Output of a DFT surrogate for materials that may not exist

| Compound | Symmetry | Case | Functional | Remark | Valence band maximum below the vacuum level [eV] |
|---|---|---|---|---|---|
| As8Se4S3I3(100) | No. 15 | from the bulk band edges | ML-DFT-r2SCAN | - | 5.5 |
| barium tin ruthenium oxide (BaSnRuO5) | No. 2 | (010) slab, from the bulk band edges | ML-DFT-r2SCAN | - | 4.4 |
| InGaAl2O6 | C2/c | (11-2) surface, from the bulk band edges | ML-DFT-HSE06 | - | 8.4 |
| lutetium bismuth oxide (LuBiO3) | No. 62 | (001) slab, from the bulk band edges | ML-DFT-r2SCAN | - | 4.9 |
| Sr2MnVO6 | P21/m | (12-1) surface, from the bulk band edges | ML-r2SCAN+U | - | 5.7 |
| SrCeN2 | R-3m | (11-20) surface, from the bulk band edges | ML-DFT-r2SCAN | - | 2.8 |
| Sr3TiO5 | I4/mcm | (100) surface, from the bulk band edges | ML-DFT-HSE06 | - | 3.2 |
| europium chromium beryllium oxide (Eu2CrBe2O8) | No. 60 | (100) slab, from the bulk band edges | ML-DFT-r2SCAN | - | 6.7 |
| terbium iodide (TbI3) | No. 63 | (010) slab, from the bulk band edges | ML-r2SCAN+rVV10 | 4f levels left out | 6.1 |
| strontium samarium gallium oxide (SrSmGaO4) | No. 33 | (100) slab, from the bulk band edges | ML-DFT-HSE06 | 4f levels left out | 6.0 |
| Si6AgHgS8O12(10-2) | No. 14 | from the bulk band edges | ML-DFT-HSE06 | - | 7.2 |
| strontium cadmium zinc sulfide (SrCd11Zn4S16) | No. 121 | (110) slab, from the bulk band edges | ML-DFT-HSE06 | - | 6.5 |
| Ag2GeSe2S(110) | No. 36 | from the bulk band edges | ML-DFT-HSE06 | - | 6.0 |
| Na3AsOS3 | Cmc21 | (100) surface, from the bulk band edges | ML-DFT-r2SCAN | - | 5.6 |
| Hf2(CN2)N2(013) | No. 71 | from the bulk band edges | ML-DFT-HSE06 | - | 6.1 |
| gallium copper palladium bromide (Ga8CuPd3Br32) | No. 12 | (001) slab, from the bulk band edges | ML-r2SCAN+rVV10 | - | 6.8 |
| Ba11CaSb2P8 | P1 | (10-2) surface, from the bulk band edges | ML-DFT-HSE06 | - | 3.1 |
| RaGa(BO3)F2(10-12) | No. 176 | from the bulk band edges | ML-DFT-r2SCAN | - | 7.9 |
| RbMo2O2Cl7(001) | No. 15 | from the bulk band edges | ML-r2SCAN+U+rVV10 | - | 7.3 |
| scandium niobate(110) | No. 15 | from the bulk band edges | ML-DFT-HSE06 | - | 7.0 |
| HfTeSe4 | Cmc21 | (110) surface, from the bulk band edges | ML-DFT-HSE06 | - | 5.3 |
| thallium calcium oxide (Tl2CaO4) | No. 63 | (010) slab, from the bulk band edges | ML-DFT-HSE06 | - | 6.9 |
| erbium molybdenum oxide (Er2MoO6) | No. 13 | (021) slab, from the bulk band edges | ML-DFT-r2SCAN | 4f levels left out | 7.2 |
| SrCaSi | Pnma | (001) surface, from the bulk band edges | ML-DFT-HSE06 | - | 2.6 |